ML-r2SCAN+rVV10 gives CsK2BS3 in Pmmn (remark: without LO-TO splitting) a maximum zone-center phonon frequency (no LO-TO splitting) of 856 1/cm.

ML-r2SCAN meta-GGA gives Rb3Li4BC7 in P-3 (remark: without LO-TO splitting) a maximum zone-center phonon frequency (no LO-TO splitting) of 1890 1/cm.

ML-r2SCAN+rVV10 predicts that Ca2CdAs2 in R-3, #148 (remark: without LO-TO splitting) has a maximum zone-center phonon frequency (no LO-TO splitting) of 230 1/cm.

ML-r2SCAN meta-GGA predicts that CsBeAsO4 in Pna21, #33 (remark: without LO-TO splitting) has a maximum zone-center phonon frequency (no LO-TO splitting) of 1000 1/cm.

ML-r2SCAN meta-GGA gives AgCuSbO4 in C2/m, #12 (remark: without LO-TO splitting) a maximum zone-center phonon frequency (no LO-TO splitting) of 666 1/cm.

ML-r2SCAN meta-GGA predicts that Tc3ZrO8 in P-42m (remark: without LO-TO splitting) has a maximum zone-center phonon frequency (no LO-TO splitting) of 756 1/cm.

ML-PBEsol+U predicts that MgY2O4 in Fd-3m, #227 (remark: without LO-TO splitting) has a maximum zone-center phonon frequency (no LO-TO splitting) of 574 1/cm.

ML-r2SCAN meta-GGA gives KZn2(BO3)Br2 in R32, #155 (remark: without LO-TO splitting) a maximum zone-center phonon frequency (no LO-TO splitting) of 1275 1/cm.

ML-r2SCAN meta-GGA predicts that Na2Mg3O4 in P1, #1 (remark: without LO-TO splitting) has a maximum zone-center phonon frequency (no LO-TO splitting) of 672 1/cm.

ML-r2SCAN meta-GGA gives Cs2Cu2TeSeF2 in P4/nmm, #129 (remark: without LO-TO splitting) a maximum zone-center phonon frequency (no LO-TO splitting) of 308 1/cm.

ML-r2SCAN meta-GGA gives CrFe in Cmme, #67 (remark: without LO-TO splitting) a maximum zone-center phonon frequency (no LO-TO splitting) of 301 1/cm.

ML-r2SCAN+rVV10 gives MgBi2O4 in R-3m, #166 (remark: without LO-TO splitting) a maximum zone-center phonon frequency (no LO-TO splitting) of 655 1/cm.